Machine-learning estimates, not calculations

At the estimated HSE06 level, interstitial F next to interstitial N in anatase TiO2 in I41/amd shows a binding energy (> 0 is attractive) for Fermi level at the host's own trapped hole's level of -0.15 eV.

According to ML-predicted HSE06, Se on O's site next to interstitial F in monoclinic HfO2 in P21/c has a binding energy (> 0 is attractive) for $\mathrm{Se_{O}}$[4+] + $\mathrm{F_{i}}$[-] ⇌ ($\mathrm{Se_{O}}$-$\mathrm{F_{i}}$)[3+] of 2.31 eV.

According to ML-predicted HSE06, a P-for-Al substitution adjacent to a native Al interstitial in wurtzite AlN has a binding energy (> 0 is attractive) for $\mathrm{P_{Al}}$[2-] + $\mathrm{Al_{i}}$[-] ⇌ ($\mathrm{P_{Al}}$-$\mathrm{Al_{i}}$)[3-] of 3.82 eV.

At the estimated HSE06 level, a Be-for-Zr substitution adjacent to a Hf-for-Zr substitution in m-ZrO$_{2}$ shows a binding energy (> 0 is attractive) for Fermi level at the host's own trapped hole's level of 0.03 eV.

At the ML-HSE06 level, a B-for-Si substitution adjacent to a K-for-Si substitution in alpha-quartz SiO$_{2}$ in P3$_{2}$21 shows a binding energy (> 0 is attractive) for $\mathrm{B_{Si}}$[-] + $\mathrm{K_{Si}}$[0] ⇌ ($\mathrm{B_{Si}}$-$\mathrm{K_{Si}}$)[-] of 2.27 eV.

According to estimated HSE06, a C-for-O substitution adjacent to a native La interstitial in hexagonal La$_{2}$O$_{3}$ in P-3m1 has a binding energy (> 0 is attractive) for $\mathrm{C_{O}}$[2-] + $\mathrm{La_{i}}$[3+] ⇌ ($\mathrm{C_{O}}$-$\mathrm{La_{i}}$)[+] of 1.97 eV.

According to ML-estimated HSE06, a Be-for-Ga substitution adjacent to a Ca-for-Ga substitution in ZB GaAs has a binding energy (> 0 is attractive) for neutral pair from neutral constituents of 0.1 eV.

At the ML-predicted HSE06 level, Al on Ge's site next to B on Ge's site in zinc-blende SiGe in F-43m (an ordered alloy) shows a binding energy (> 0 is attractive) for $\mathrm{Al_{Ge}}$[-] + $\mathrm{B_{Ge}}$[-] ⇌ ($\mathrm{Al_{Ge}}$-$\mathrm{B_{Ge}}$)[2-] of -0.27 eV.

According to ML-estimated HSE06, a Ge-for-Si substitution adjacent to a Ti-for-Hf substitution in zircon-type HfSiO$_{4}$ has a binding energy (> 0 is attractive) for $\mathrm{Ge_{Si}}$[2-] + $\mathrm{Ti_{Hf}}$[-] ⇌ ($\mathrm{Ge_{Si}}$-$\mathrm{Ti_{Hf}}$)[3-] of -0.23 eV.

According to ML-estimated HSE06, a Na-for-Si substitution adjacent to a Si-site vacancy in Si$_{2}$N$_{2}$O in Cmc2$_{1}$ has a binding energy (> 0 is attractive) for neutral pair from neutral constituents of 3.73 eV.

At the ML-estimated HSE06 level, Pd on Ge's site next to a vacancy of Ge in diamond-cubic Ge in Fd-3m shows a binding energy (> 0 is attractive) for E$_{F}$ = E$_{v}$ + E$_{g}$/2 of 2 eV.

At the ML-estimated HSE06 level, Mg on Si's site next to vanadium (V, which isn't a vacancy) on C's site in 4H-SiC in P63mc shows a binding energy (> 0 is attractive) for $\mathrm{Mg_{Si}}$[2-] + $\mathrm{vanadium_{C}}$[0] ⇌ ($\mathrm{Mg_{Si}}$-$\mathrm{vanadium_{C}}$)[2-] of 0.67 eV.

According to estimated HSE06, the Cl interstitial adjacent to the Fe interstitial in diamond cubic Si in Fd-3m has a binding energy (> 0 is attractive) for $\mathrm{Cl_{i}}$[+] + $\mathrm{Fe_{i}}$[0] ⇌ ($\mathrm{Cl_{i}}$-$\mathrm{Fe_{i}}$)[+] of 0.61 eV.

At the surrogate HSE06 level, an As-for-N substitution adjacent to the Ni interstitial in wurtzite GaN in P6$_{3}$mc shows a binding energy (> 0 is attractive) for $\mathrm{As_{N}}$[0] + $\mathrm{Ni_{i}}$[0] ⇌ ($\mathrm{As_{N}}$-$\mathrm{Ni_{i}}$)[0] of 0.29 eV.

At the estimated HSE06 level, a La-for-Ga substitution adjacent to the F interstitial in GaSb-I shows a binding energy (> 0 is attractive) for p-type limit, E$_{F}$ = E$_{v}$ of 0.34 eV.

At the ML-estimated HSE06 level, an Ag-for-Ge substitution adjacent to a P-for-Ge substitution in α-quartz GeO$_{2}$ shows a binding energy (> 0 is attractive) for $\mathrm{Ag_{Ge}}$[0] + $\mathrm{P_{Ge}}$[+] ⇌ ($\mathrm{Ag_{Ge}}$-$\mathrm{P_{Ge}}$)[+] of 0.87 eV.

According to ML-HSE06, a Ca-for-In substitution adjacent to a Ga-for-In substitution in cubic In$_{2}$O$_{3}$ has a binding energy (> 0 is attractive) for $\mathrm{Ca_{In}}$[0] + $\mathrm{Ga_{In}}$[0] ⇌ ($\mathrm{Ca_{In}}$-$\mathrm{Ga_{In}}$)[0] of 0.36 eV.

At the ML-estimated HSE06 level, an Al-for-Y substitution adjacent to the K interstitial in cubic Y$_{2}$O$_{3}$ in Ia-3 shows a binding energy (> 0 is attractive) for $\mathrm{Al_{Y}}$[+] + $\mathrm{K_{i}}$[+] ⇌ ($\mathrm{Al_{Y}}$-$\mathrm{K_{i}}$)[2+] of 0.38 eV.

At the ML-estimated HSE06 level, the Co interstitial adjacent to the H interstitial in wurtzite BeO in P6$_{3}$mc shows a binding energy (> 0 is attractive) for $\mathrm{Co_{i}}$[3+] + $\mathrm{H_{i}}$[+] ⇌ ($\mathrm{Co_{i}}$-$\mathrm{H_{i}}$)[4+] of -1.96 eV.

At the surrogate HSE06 level, a La-for-Zn substitution adjacent to a Mg-for-Zn substitution in zincite (ZnO) shows a binding energy (> 0 is attractive) for $\mathrm{La_{Zn}}$[+] + $\mathrm{Mg_{Zn}}$[0] ⇌ ($\mathrm{La_{Zn}}$-$\mathrm{Mg_{Zn}}$)[+] of 0.02 eV.

According to estimated HSE06, La on Al's site next to Nb on Al's site in alpha-Al2O3 in R-3c has a binding energy (> 0 is attractive) for p-type limit, E$_{F}$ = E$_{v}$ of -0.59 eV.

According to ML-HSE06, a Ti-for-W substitution adjacent to the H interstitial in tungstenite (WS$_{2}$) in P6$_{3}$/mmc has a binding energy (> 0 is attractive) for $\mathrm{Ti_{W}}$[2-] + $\mathrm{H_{i}}$[+] ⇌ ($\mathrm{Ti_{W}}$-$\mathrm{H_{i}}$)[-] of 1.44 eV.

According to ML-predicted HSE06, a Se-for-P substitution adjacent to the Li interstitial in cubic GaP has a binding energy (> 0 is attractive) for neutral pair from neutral constituents of -0.15 eV.

According to ML-HSE06, a Li-for-Zn substitution adjacent to the Fe interstitial in zinc-blende ZnS in F-43m has a binding energy (> 0 is attractive) for $\mathrm{Li_{Zn}}$[-] + $\mathrm{Fe_{i}}$[0] ⇌ ($\mathrm{Li_{Zn}}$-$\mathrm{Fe_{i}}$)[-] of 0.24 eV.

According to estimated HSE06, a Nb-for-Ga substitution adjacent to the H interstitial in beta-Ga$_{2}$O$_{3}$ has a binding energy (> 0 is attractive) for neutral pair from neutral constituents of 0.12 eV.

At the surrogate HSE06 level, Nb on Mg's site next to Sc on Mg's site in MgO in Fm-3m shows a binding energy (> 0 is attractive) for $\mathrm{Nb_{Mg}}$[+] + $\mathrm{Sc_{Mg}}$[+] ⇌ ($\mathrm{Nb_{Mg}}$-$\mathrm{Sc_{Mg}}$)[2+] of -0.29 eV.

According to ML-estimated HSE06, In on Si's site next to Mg on Si's site in β-Si3N4 in P63/m has a binding energy (> 0 is attractive) for n-type limit, E$_{F}$ = E$_{c}$ of -1.33 eV.

At the estimated HSE06 level, Sr on Zr's site next to a vacancy of Zr in ZrSiO4 in I41/amd shows a binding energy (> 0 is attractive) for neutral pair from neutral constituents of 0.46 eV.

According to surrogate HSE06, a Be-for-In substitution adjacent to a Be-for-Zn substitution in ZnGaInO$_{4}$ in P2/m (compositionally ordered alloy) has a binding energy (> 0 is attractive) for $\mathrm{Be_{In}}$[+] + $\mathrm{Be_{Zn}}$[+] ⇌ ($\mathrm{Be_{In}}$-$\mathrm{Be_{Zn}}$)[2+] of 0.1 eV.

According to ML-HSE06, a Fe-for-Ti substitution adjacent to a Si-for-Sr substitution in tetragonal TiSrO$_{3}$ has a binding energy (> 0 is attractive) for neutral pair from neutral constituents of 2.37 eV.

According to ML-estimated HSE06, a Ga-for-F substitution adjacent to the Be interstitial in cubic CaF$_{2}$ has a binding energy (> 0 is attractive) for $\mathrm{Ga_{F}}$[2+] + $\mathrm{Be_{i}}$[2+] ⇌ ($\mathrm{Ga_{F}}$-$\mathrm{Be_{i}}$)[4+] of -0.79 eV.

According to surrogate HSE06, a Na-for-Hf substitution adjacent to a Si-for-Hf substitution in ZrHfO$_{4}$ in Pc (compositionally ordered alloy) has a binding energy (> 0 is attractive) for $\mathrm{Na_{Hf}}$[-] + $\mathrm{Si_{Hf}}$[0] ⇌ ($\mathrm{Na_{Hf}}$-$\mathrm{Si_{Hf}}$)[-] of 1.39 eV.